Estimates for ideal, clean interfaces

1. cubic LaNi₂(111)/hexagonal Sr(0001): ML-r²SCAN+rVV10 W_sep 1.23 J m-2
2. Pnma Ni2Si(100) on Fm-3m Ir2P(110): ML-r²SCAN+rVV10 W_sep 3.57 J m-2
3. I4/mcm Zr2Si(001) on P63/mmc TiSe(10-10): ML-r²SCAN+rVV10 W_sep 2.81 J m-2
4. cubic Ti₂C(100)/orthorhombic PdGe(101): ML-r²SCAN+rVV10 W_sep 2.67 J m-2
5. orthorhombic ZrGe₂(001)/D88 Ti₅Si₃(10-10): ML-r²SCAN+rVV10 W_sep 3.6 J m-2
6. δ-Ni₂Si(100)/hexagonal ZrB₂(11-20): ML-r²SCAN+rVV10 W_sep 4.19 J m-2
7. P63/mmc Co(0001) on P4/mcc NbTe4(100): ML-r²SCAN+rVV10 W_sep 1.44 J m-2
8. tetragonal W₅Si₃(110)/cubic ScAl₃(110): ML-r²SCAN+rVV10 W_sep 3.19 J m-2
9. β′-TaRu(110)/tetragonal Sr₄P₂O(101): ML-r²SCAN+rVV10 (remark: this method failed a lab check: work of separation) W_sep 1.8 J m-2
10. trigonal GaAsO₄(0001)/trigonal AlPO₄(0001): ML-r²SCAN+rVV10 W_sep 2.32 J m-2
11. Pm-3m Ni3Ge(100) on P63/m Nb3Se4(10-10): ML-r²SCAN+rVV10 W_sep 2.25 J m-2
12. cubic TaN(100)/hexagonal Tc(10-10): ML-r²SCAN+rVV10 W_sep 3.69 J m-2
13. NaCl-type ErAs(100)/tetragonal K₂PtCl₄(111): ML-r²SCAN+rVV10 (remark: this method failed a lab check: work of separation) W_sep 0.58 J m-2
14. orthorhombic V₂C(010)/β′-TaRu(101): ML-r²SCAN+rVV10 W_sep 4.62 J m-2
15. fcc Au(110)/tetragonal CuGaSe₂(101): ML-r²SCAN+rVV10 (remark: this method failed a lab check: work of separation) W_sep 1.11 J m-2
16. P4/mbm Ta3B2(100) on P42/mnm SnO2(110): ML-r²SCAN+rVV10 (remark: this method failed a lab check: work of separation) W_sep 3.27 J m-2
17. cubic ThN(100)/cubic TbHg(110): ML-r²SCAN+rVV10 W_sep 2.07 J m-2
18. L12 Ni₃Si(100)/PbFCl-type NdOCl(001): ML-r²SCAN+rVV10 (remark: this method failed a lab check: work of separation) W_sep 0.77 J m-2
19. Pm-3m NdHg(100) on P4/mmm TiAl(110): ML-r²SCAN+rVV10 W_sep 2.35 J m-2
20. tetragonal Mo₂B(101)/body-centered tetragonal In(101): ML-r²SCAN+rVV10 W_sep 2.81 J m-2
21. cubic Laves phase ZrW₂(111)/tetragonal Pt₃Ge(101): ML-r²SCAN+rVV10 W_sep 5.55 J m-2
22. hexagonal Pt₂Si₃(10-10)/orthorhombic ScGe(010): ML-r²SCAN+rVV10 W_sep 2.24 J m-2
23. Fm-3m NiSi2(111) on Pm-3m Pd3Sn(111): ML-r²SCAN+rVV10 W_sep 2.68 J m-2
24. body-centered tetragonal In(110)/tetragonal CuGaSe₂(101): ML-r²SCAN+rVV10 (remark: this method failed a lab check: work of separation) W_sep 0.76 J m-2